# A fitted model's guesses (not first-principles results)

We ran an ML model of a dielectric-dependent hybrid + SOC on the β-Al₀.₇₅In₀.₅Ga₀.₇₅O₃/β-In₀.₂₅Ga₁.₇₅O₃ heterojunction (substrate: β-AlIn₀.₂₅Ga₀.₇₅O₃(−201)) (remark: this method failed a lab check) and found that its VBO (β-Al₀.₇₅In₀.₅Ga₀.₇₅O₃ relative to β-In₀.₂₅Ga₁.₇₅O₃) is 0.15 eV.
When BiAl0.75Sc0.25O3/CaHf0.5Sn0.5O3 on CaHf0.25Ti0.75O3(001) is calculated with an ML model of a dielectric-dependent hybrid + SOC (remark: this method failed a lab check), the VBO (BiAl₀.₇₅Sc₀.₂₅O₃ relative to CaHf₀.₅Sn₀.₅O₃) is 1.49 eV.
When the β-Al₀.₅Ga₁.₅O₃/β-Al₀.₅In₀.₂₅Ga₁.₂₅O₃ heterojunction (substrate: β-Al₁.₂₅Ga₀.₇₅O₃(001)) is calculated with an ML model of a dielectric-dependent hybrid + SOC (remark: this method failed a lab check), the VBO (β-Al₀.₅Ga₁.₅O₃ relative to β-Al₀.₅In₀.₂₅Ga₁.₂₅O₃) is -0.11 eV.
We ran an ML model of a dielectric-dependent hybrid + SOC on the SrSnO₃/Sr₀.₅Pb₀.₅Hf₀.₇₅Ti₀.₂₅O₃ heterojunction (substrate: SrZr₀.₂₅Hf₀.₇₅O₃(001)) (remark: this method failed a lab check) and found that its VBO (SrSnO₃ relative to Sr₀.₅Pb₀.₅Hf₀.₇₅Ti₀.₂₅O₃) is -1.40 eV.
We ran an ML model of a dielectric-dependent hybrid + SOC on the BaTi₀.₇₅Ge₀.₂₅O₃/CaHfO₃ heterojunction (substrate: BiAl₀.₂₅Sc₀.₇₅O₃(001)) (remark: this method failed a lab check) and found that its VBO (BaTi₀.₇₅Ge₀.₂₅O₃ relative to CaHfO₃) is 0.57 eV.
When the PbHf₀.₇₅Ti₀.₂₅O₃/Ba₀.₅Pb₀.₅Hf₀.₂₅Sn₀.₇₅O₃ heterojunction (substrate: Ba₀.₅Pb₀.₅Hf₀.₂₅Sn₀.₇₅O₃(001)) is calculated with an ML model of a dielectric-dependent hybrid + SOC (remark: this method failed a lab check), the VBO (PbHf₀.₇₅Ti₀.₂₅O₃ relative to Ba₀.₅Pb₀.₅Hf₀.₂₅Sn₀.₇₅O₃) is 0.75 eV.
When the β-Al₀.₅Ga₁.₅O₃/β-Al₀.₇₅In₀.₅Ga₀.₇₅O₃ heterojunction (substrate: β-Al₀.₇₅In₀.₅Ga₀.₇₅O₃(010)) is calculated with an ML model of a dielectric-dependent hybrid + SOC (remark: this method failed a lab check), the VBO (β-Al₀.₅Ga₁.₅O₃ relative to β-Al₀.₇₅In₀.₅Ga₀.₇₅O₃) is 0.09 eV.
When the CaZrO₃/La₀.₅Y₀.₅Al₀.₂₅Sc₀.₇₅O₃ heterojunction (substrate: SrTiO₃(001)) is calculated with an ML model of a dielectric-dependent hybrid + SOC (remark: this method failed a lab check), the VBO (CaZrO₃ relative to La₀.₅Y₀.₅Al₀.₂₅Sc₀.₇₅O₃) is -0.52 eV.
When the NaSbO₃/BaHf₀.₂₅Ge₀.₇₅O₃ heterojunction (substrate: SrTiO₃(001)) is calculated with an ML model of a dielectric-dependent hybrid + SOC (remark: this method failed a lab check), the VBO (NaSbO₃ relative to BaHf₀.₂₅Ge₀.₇₅O₃) is -0.84 eV.
When the Y₀.₅Bi₀.₅ScO₃/PbHf₀.₅Ti₀.₅O₃ heterojunction (substrate: KTaO₃(001)) is calculated with an ML model of a dielectric-dependent hybrid + SOC (remark: this method failed a lab check), the VBO (Y₀.₅Bi₀.₅ScO₃ relative to PbHf₀.₅Ti₀.₅O₃) is 0.00 eV.
We ran an ML model of a dielectric-dependent hybrid + SOC on the BaTiO₃/K₀.₅Na₀.₅Ta₀.₇₅Nb₀.₂₅O₃ heterojunction (substrate: YLuO₃(001)) (remark: this method failed a lab check) and found that its VBO (BaTiO₃ relative to K₀.₅Na₀.₅Ta₀.₇₅Nb₀.₂₅O₃) is 0.25 eV.
We ran an ML model of a dielectric-dependent hybrid + SOC on CaSnO3/BaSnO3 on LaGa0.5Sc0.5O3(001) (remark: this method failed a lab check) and found that its VBO (CaSnO₃ relative to BaSnO₃) is -0.13 eV.
When the Ba₀.₅Sr₀.₅TiO₃/KTaO₃ heterojunction (substrate: PbSnO₃(001)) is calculated with an ML model of a dielectric-dependent hybrid + SOC (remark: this method failed a lab check), the VBO (Ba₀.₅Sr₀.₅TiO₃ relative to KTaO₃) is 0.32 eV.
When the Ca₀.₅Pb₀.₅HfO₃/LaScO₃ heterojunction (substrate: SrTiO₃(001)) is calculated with an ML model of a dielectric-dependent hybrid + SOC (remark: this method failed a lab check), the VBO (Ca₀.₅Pb₀.₅HfO₃ relative to LaScO₃) is 1.12 eV.
We ran an ML model of a dielectric-dependent hybrid + SOC on KTa0.75Sb0.25O3/BaHf0.75Ti0.25O3 on KNbO3(001) (remark: this method failed a lab check) and found that its VBO (KTa₀.₇₅Sb₀.₂₅O₃ relative to BaHf₀.₇₅Ti₀.₂₅O₃) is -0.23 eV.
We ran an ML model of a dielectric-dependent hybrid + SOC on BaTiO3/K0.5Na0.5Ta0.5Nb0.5O3 on La0.5Y0.5ScO3(001) (remark: this method failed a lab check) and found that its VBO (BaTiO₃ relative to K₀.₅Na₀.₅Ta₀.₅Nb₀.₅O₃) is 0.25 eV.
We ran an ML model of a dielectric-dependent hybrid + SOC on the NaTa₀.₂₅Sb₀.₇₅O₃/CaHf₀.₂₅Sn₀.₇₅O₃ heterojunction (substrate: PrScO₃(001)) (remark: this method failed a lab check) and found that its VBO (NaTa₀.₂₅Sb₀.₇₅O₃ relative to CaHf₀.₂₅Sn₀.₇₅O₃) is 0.18 eV.
When Sr0.5Pb0.5SnO3/BaTiO3 on BaTiO3(001) is calculated with an ML model of a dielectric-dependent hybrid + SOC (remark: this method failed a lab check), the VBO (Sr₀.₅Pb₀.₅SnO₃ relative to BaTiO₃) is 0.24 eV.
When the BiSc₀.₅Lu₀.₅O₃/SrSnO₃ heterojunction (substrate: KTaO₃(001)) is calculated with an ML model of a dielectric-dependent hybrid + SOC (remark: this method failed a lab check), the VBO (BiSc₀.₅Lu₀.₅O₃ relative to SrSnO₃) is 1.65 eV.
When the BaTiO₃/LaAl₀.₇₅In₀.₂₅O₃ heterojunction (substrate: K₀.₅Ag₀.₅NbO₃(001)) is calculated with an ML model of a dielectric-dependent hybrid + SOC (remark: this method failed a lab check), the VBO (BaTiO₃ relative to LaAl₀.₇₅In₀.₂₅O₃) is 0.31 eV.
When the BaTiO₃/BiAlO₃ heterojunction (substrate: LaAl₀.₂₅In₀.₇₅O₃(001)) is calculated with an ML model of a dielectric-dependent hybrid + SOC (remark: this method failed a lab check), the VBO (BaTiO₃ relative to BiAlO₃) is -0.32 eV.
We ran an ML model of a dielectric-dependent hybrid + SOC on the β-Al₁.₂₅Ga₀.₇₅O₃/β-Al₀.₇₅In₀.₂₅GaO₃ heterojunction (substrate: β-AlGaO₃(−201)) (remark: this method failed a lab check) and found that its VBO (β-Al₁.₂₅Ga₀.₇₅O₃ relative to β-Al₀.₇₅In₀.₂₅GaO₃) is -0.42 eV.
We ran an ML model of a dielectric-dependent hybrid + SOC on the La₀.₅Bi₀.₅LuO₃/KTa₀.₇₅Nb₀.₂₅O₃ heterojunction (substrate: SrZr₀.₅Ti₀.₅O₃(001)) (remark: this method failed a lab check) and found that its VBO (La₀.₅Bi₀.₅LuO₃ relative to KTa₀.₇₅Nb₀.₂₅O₃) is 1.00 eV.
We ran an ML model of a dielectric-dependent hybrid + SOC on the PbTi₀.₅Ge₀.₅O₃/YLuO₃ heterojunction (substrate: Ba₀.₅Ca₀.₅TiO₃(001)) (remark: this method failed a lab check) and found that its VBO (PbTi₀.₅Ge₀.₅O₃ relative to YLuO₃) is 0.46 eV.